Estimates for ideal, clean interfaces

| formula | functional | remark | work of separation W_sep [J/m²] |
|---|---|---|---|
| tetragonal ZrO₂(001) with a tetragonal Ba₂OTe(001) overlayer | ML-predicted r2SCAN+rVV10 | - | 0.67 |
| monoclinic Nb₂Se₃(10-1) with a hexagonal YGa₂(0001) overlayer | ML-predicted r2SCAN+rVV10 | - | 2.08 |
| Fm-3m PrH2(110) on Pmc21 AlInN2(010) [wurtzite (10-10)] | ML-predicted r2SCAN+rVV10 | this method failed a lab check: work of separation | 2.2 |
| cubic RbI(100) with a tetragonal Nb₅Si₃(110) overlayer | ML-predicted r2SCAN+rVV10 | this method failed a lab check: work of separation | 0.7 |
| P-3m1 Ag2F(10-10) on Fdd2 Sr3P4(100) | ML-predicted r2SCAN+rVV10 | this method failed a lab check: work of separation | 2.08 |
| fluorite CaF₂(111) with an InSe(0001) (P6₃/mmc) overlayer | ML-predicted r2SCAN+rVV10 | - | 0.29 |
| phase III KNO₃(11-20) with a CsCl-type YbPd(111) overlayer | ML-predicted r2SCAN+rVV10 | this method failed a lab check: work of separation | 1.16 |
| C2/m Nb6C5(021) on Pm-3m PrMg(100) | ML-predicted r2SCAN+rVV10 | - | 3.19 |
| tetragonal Na₂HgO₂(110) with a tetragonal VNi₃(112) overlayer | ML-predicted r2SCAN+rVV10 | this method failed a lab check: work of separation | 2.85 |
| tetragonal ScPO₄(100) with a cubic NbO(110) overlayer | ML-predicted r2SCAN+rVV10 | this method failed a lab check: work of separation | 1.4 |
| L10 MnPt(001) with a hexagonal SrPd₅(10-10) overlayer | ML-predicted r2SCAN+rVV10 | - | 4 |
| orthorhombic BaSi₂O₅(100) with a rhombohedral Sr₃P₂O₈(0001) overlayer | ML-predicted r2SCAN+rVV10 | - | 0.83 |
| cubic Hg₃S₂Cl₂(100) with a cubic TiN(100) overlayer | ML-predicted r2SCAN+rVV10 | this method failed a lab check: work of separation | 1.27 |
| P63/mmc Nb2AlC(0001) on P6322 Ni3N(0001) | ML-predicted r2SCAN+rVV10 | - | 5.64 |
| orthorhombic NiSi(001) with a fcc Al(100) overlayer | ML-predicted r2SCAN+rVV10 | - | 2.47 |
| hexagonal Ti(10-11) with an orthorhombic ZrPtGe(100) overlayer | ML-predicted r2SCAN+rVV10 | - | 4.08 |
| Im-3m Nb(111) on P3221 SiO2(10-10) | ML-predicted r2SCAN+rVV10 | this method failed a lab check: work of separation | 3 |
| orthorhombic BaSiO₃(001) with a tetragonal Y₂BiO₂(103) overlayer | ML-predicted r2SCAN+rVV10 | this method failed a lab check: work of separation | 1.07 |
| Cmcm HfSi2(010) on Pnma Sr2Si(001) | ML-predicted r2SCAN+rVV10 | this method failed a lab check: work of separation | 1.63 |
| hexagonal Ti₅Si₃(0001) with a hexagonal LaCu₂(10-10) overlayer | ML-predicted r2SCAN+rVV10 | - | 3.32 |
| cubic MgPd(110) with a rhombohedral Ni₃S₂(21-31) overlayer | ML-predicted r2SCAN+rVV10 | - | 1.64 |
| Fm-3m Pd(111) on Fd-3m Fe3O4(111) | ML-predicted r2SCAN+rVV10 | - | 3.46 |
| tetragonal BaCu₂O₂(100) with an orthorhombic Hf₃AlN(001) overlayer | ML-predicted r2SCAN+rVV10 | this method failed a lab check: work of separation | 2.2 |
| fcc Pt(100) with an orthorhombic PdGe(011) overlayer | ML-predicted r2SCAN+rVV10 | - | 3.59 |
| cubic HfW₂(100) with a cubic YP(100) overlayer | ML-predicted r2SCAN+rVV10 | - | 2.55 |
| Sn(100)–TaN-terminated Ta₂N(10−11) interface | ML-predicted r2SCAN+rVV10 | this method has passed no lab check, and failed one on pairs that react | 1.89 |
| cubic Pd₁₆S₇(110) with a cubic PdCu₃(110) overlayer | ML-predicted r2SCAN+rVV10 | - | 3.17 |
| monoclinic MgWO₄(110) with a monoclinic TaSe₃(001) overlayer | ML-predicted r2SCAN+rVV10 | this method failed a lab check: work of separation | 0.38 |
| rhombohedral RbHoS₂(11-20) with an orthorhombic YCuS₂(001) overlayer | ML-predicted r2SCAN+rVV10 | - | 0.53 |
| rhombohedral InSe(0001) with a fcc Pb(110) overlayer | ML-predicted r2SCAN+rVV10 | this method failed a lab check: work of separation | 0.35 |
| I41/amd Mo2N(001) on Cmcm CrB(010) | ML-predicted r2SCAN+rVV10 | - | 5.92 |
| L10 NbIr(100) with a hexagonal NbAu₂(10-11) overlayer | ML-predicted r2SCAN+rVV10 | - | 3.95 |